Machine-learning estimates, not calculations

HZO [Pc, monoclinic], interstitial beryllium next to sulfur incorporated on the oxygen sublattice (Be_i–S_O), modeled as an ordered alloy / ML-HSE06 hybrid DFT (remark: shallow levels aren't counted) / (0/2-) transition level above the valence band: 5.22 eV